Surrogate-model predictions

When the tetragonal TiAl3(001)/rhombohedral CaUO4(01-12) interface is calculated with estimated r2SCAN+rVV10 (remark: this method failed a lab check: work of separation), the work of interfacial separation is 2.2 J/m2. We ran estimated r2SCAN+rVV10 on the rhombohedral Sb2Te2Se(0001)/rhombohedral KNdS2(0001) interface and found that its work of interfacial separation is 0.28 J/m2. When I-42m V3S(110) on P4/mmm SrNb4O6(001) is calculated with estimated r2SCAN+rVV10, the work of interfacial separation is 1.63 J/m2. We ran estimated r2SCAN+rVV10 on F-43m AlP(111)B on Fm-3m RaF2(111) and found that its work of interfacial separation is 1.03 J/m2.